Estimates from a network trained on simulations for real and hypothetical materials

When Na2IrB in No. 2 is calculated with ML-r²SCAN, the E_f is -0.13 eV per atom.
We ran ML-r²SCAN on Sc9Al2GaN12 in No. 22 and found that its E_f is -1.85 eV per atom.
When Rh4PdAl4Zn7Ge2 in No. 123 is calculated with ML-r2SCAN+rVV10, the E_f is -0.49 eV per atom.
We ran ML-r2SCAN+rVV10 on KNpSeF2 in No. 119 and found that its E_f is -3.04 eV per atom.
We ran ML-HSE06 on Ca3AsPtC2 in No. 71 and found that its E_f is -0.64 eV per atom.
When Ti3RuGa2 in No. 15 is calculated with ML-r²SCAN, the E_f is -0.56 eV per atom.
When Hf6Mg5 in No. 71 is calculated with ML-r²SCAN, the E_f is 0.11 eV per atom.
We ran ML-r²SCAN on CaMg3 in No. 166 and found that its E_f is -0.07 eV per atom.
We ran ML-r²SCAN on HgSb3N in P321 and found that its E_f is 0.09 eV per atom.
We ran ML-r²SCAN on SrTi3Pd4 in R-3m and found that its E_f is -0.50 eV per atom.
We ran ML-r²SCAN on MnPt4Au5 in No. 2 and found that its E_f is -0.14 eV per atom.
When Ag31Cu(SO4)8Te8 in No. 1 is calculated with ML-r2SCANh, the E_f is -0.66 eV per atom.